Formula  Symmetry  System  Method  Remark  Result
C-doped Al at 800 K  -  -  ML-DFT-r2SCAN  -  free energy of segregation to grain boundaries -0.5 eV
amorphous silicon germanium zirconium oxide (Ge/(Si+Ge+Zr) = 0.19, Zr/(Si+Ge+Zr) = 0.07)  -  -  ML-r²SCAN with HSE06's shift  a learned potential made the glass; this method failed a lab check  predicted Tauc gap 6.2 eV
amorphous In₀.₇₄W₀.₁₆Zn₀.₁Ox  -  -  ML-r²SCAN+rVV10  a learned potential made the glass  Young's modulus 94 GPa
amorphous Al70Si25Ta5 oxide  -  -  ML-DFT-r2SCAN  a learned potential made the glass  predicted gap with tail states 4.2 eV
AlVO₄ (aluminium orthovanadate)  #2  -  ML-r²SCAN+U  -  bulk modulus 127 GPa
AgNbO3/PbZr0.25Sn0.75O3 on KTaO3(001)  -  -  an ML model of a dielectric-dependent hybrid+SOC  this method failed a lab check  hole barrier from the first layer into the second 0.2 eV
single-layer PtTe₂/Au(100)  -  -  ML-r²SCAN+rVV10 with HSE06 band edges  this method failed a lab check  electron barrier 0.8 eV
C₄H₁₀CaN₈O₆  #2  -  ML-r²SCAN+rVV10  -  bulk modulus 27 GPa
SrS (strontium monosulfide)  #225  (111) facet, from the bulk band edges  ML-r²SCAN+rVV10  -  ionization energy 3.9 eV
Ca₂AuAs  #225  C_As center  ML-r²SCAN+rVV10 with HSE06 band edges  further charges may be stable  transition level above valence band (0/-1) 0.0 eV
V4InGaN2  P-6m2  (0001) surface  ML-RPBE  -  adsorption energy of O by RPBE -2.2 eV
GaN covered by Si₀.₆Ga₀.₄N₁.₂  -  -  ML-r²SCAN with hybrid band edges  a learned potential made the glass; this method failed a lab check  electron barrier 1.2 eV
Zr₂Co₃Ge  #166  -  ML-DFT-r2SCAN  -  formation energy -0.4 eV per atom
CN  #194  (101̄0) facet, from the bulk band edges  ML-DFT-HSE06  -  ionization energy 7.5 eV
GaN(0001)–V interface  -  -  ML-DFT-r2SCAN  -  interface energy -0.8 J/m²
In₀.₅Al₀.₂₅Ga₀.₂₅As–In₀.₃₁₂₅Al₀.₁₂₅Ga₀.₅₆₂₅As₀.₂₅Sb₀.₇₅ heterointerface grown on InP(001)  -  -  ML-HSE06+SOC  this method failed a lab check  hole barrier from the first layer into the second -0.9 eV